Estimated by a model fitted to DFT

NbIr (101) on a monoclinic MoTe<sub>2</sub> (001) substrate was studied in estimated r2SCAN+rVV10, where its work of separation equals 1.51 J/m².
Within estimated r2SCAN+rVV10, HoHg (110) on an AlN (11-20) substrate (remark: this method failed a lab check: work of separation) is found to have a work of separation of 1.84 J/m².
Ag<sub>2</sub>BaSnS<sub>4</sub> (100) on a Na<sub>2</sub>Se (111) substrate was studied in estimated r2SCAN+rVV10, where its work of separation equals 0.25 J/m².
Within estimated r2SCAN+rVV10, SrMg (100) on a Pt<sub>2</sub>B (0001) substrate is found to have a work of separation of 3.13 J/m².
Si (111) on a RbDyO<sub>2</sub> (10-14) substrate was studied in estimated r2SCAN+rVV10, where its work of separation equals 1.43 J/m².
Within estimated r2SCAN+rVV10, IrSi (101) on a NbRu (110) substrate is found to have a work of separation of 4.94 J/m².
TaNi<sub>3</sub> (010) on a Ni<sub>2</sub>In<sub>3</sub> (0001) substrate was studied in estimated r2SCAN+rVV10, where its work of separation equals 3.38 J/m².
Within estimated r2SCAN+rVV10, Cs<sub>2</sub>ZrCl<sub>6</sub> (100) on a rhombohedral Ga<sub>2</sub>O<sub>3</sub> (01-12) substrate is found to have a work of separation of 0.31 J/m².
Within estimated r2SCAN+rVV10, TbHg (100) on a Fe<sub>2</sub>B (001) substrate is found to have a work of separation of 4.14 J/m².
Within estimated r2SCAN+rVV10, Ni<sub>3</sub>P (110) on a ZnGeP<sub>2</sub> (110) substrate (remark: this method failed a lab check: work of separation) is found to have a work of separation of 1.82 J/m².
TiAl (001) on a Ti<sub>3</sub>InN (100) substrate was studied in estimated r2SCAN+rVV10, where its work of separation equals 3.82 J/m².
Within estimated r2SCAN+rVV10, cubic La (100) on a Sr<sub>2</sub>Sn (001) substrate (remark: this method failed a lab check: work of separation) is found to have a work of separation of 1.08 J/m².
Within estimated r2SCAN+rVV10, zinc-blende BN (110) on a La<sub>2</sub>Hf<sub>2</sub>O<sub>7</sub> (110) substrate is found to have a work of separation of 1.21 J/m².
Within estimated r2SCAN+rVV10, P63/mmc Cd(0001) on F-43m BeSe(110) (remark: this method failed a lab check: work of separation) is found to have a work of separation of 0.4 J/m².
Cs<sub>2</sub>TeCl<sub>6</sub> (110) on a ZnTe (110) substrate was studied in estimated r2SCAN+rVV10, where its work of separation equals 0.18 J/m².
Within estimated r2SCAN+rVV10, Ti<sub>2</sub>Se (010) on a Ti<sub>2</sub>N (110) substrate is found to have a work of separation of 3.45 J/m².
Within estimated r2SCAN+rVV10, Pm-3m TbZn(100) on Pm-3m VTc(110) is found to have a work of separation of 3.62 J/m².
Within estimated r2SCAN+rVV10, Cu<sub>2</sub>ZnGeTe<sub>4</sub> (001) on a ZnRh<sub>2</sub>O<sub>4</sub> (100) substrate is found to have a work of separation of 1.85 J/m².
Within estimated r2SCAN+rVV10, BaPd (010) on a HfPdSn (110) substrate (remark: this method failed a lab check: work of separation) is found to have a work of separation of 1.78 J/m².
PrB<sub>6</sub> (111) on a K<sub>3</sub>As (0001) substrate was studied in estimated r2SCAN+rVV10 (remark: this method failed a lab check: work of separation), where its work of separation equals 0.83 J/m².
Ti<sub>3</sub>SiC<sub>2</sub> (0001) on a LuS (100) substrate was studied in estimated r2SCAN+rVV10, where its work of separation equals 2.49 J/m².
P6/mmm NdGa2(10-11) on Pnma SrZrO3(001) was studied in estimated r2SCAN+rVV10 (remark: this method failed a lab check: work of separation), where its work of separation equals 1.62 J/m².
Within estimated r2SCAN+rVV10, R-3 ZnPdF6(0001) on R-3c NaNO3(0001) is found to have a work of separation of 0.53 J/m².
P4/mmm CoPt(100) on F-43m GaAs(110) was studied in estimated r2SCAN+rVV10 (remark: this method failed a lab check: work of separation), where its work of separation equals 2.26 J/m².
Within estimated r2SCAN+rVV10, Pbcn W2C(111) on R-3 Mo3Te4(10-11) is found to have a work of separation of 2.27 J/m².
Within estimated r2SCAN+rVV10, Al(001) on LaAlO3(10−10) (rhombohedral perovskite structure) (remark: this method failed a lab check: a work of adhesion's change between two substrates) is found to have a work of separation of 1.01 J/m².
Within estimated r2SCAN+rVV10, CaMg<sub>2</sub>Bi<sub>2</sub> (0001) on a Ba<sub>2</sub>NF (0001) substrate is found to have a work of separation of 0.91 J/m².
Pnma NiSi(111) on P63/mmc Ru(0001) was studied in estimated r2SCAN+rVV10, where its work of separation equals 4.64 J/m².
Within estimated r2SCAN+rVV10, P4/mbm YB4(001) on Pnma NiSi(001) is found to have a work of separation of 2.96 J/m².
Within estimated r2SCAN+rVV10, Pmmn RuB2(110) on Fm-3m LaS(100) is found to have a work of separation of 1.9 J/m².
Within estimated r2SCAN+rVV10, NbIr (101) on an YPd<sub>3</sub> (100) substrate is found to have a work of separation of 3.83 J/m².
Within estimated r2SCAN+rVV10, Pm-3m ZrIr3(110) on Fm-3m PtIn2(110) is found to have a work of separation of 3.26 J/m².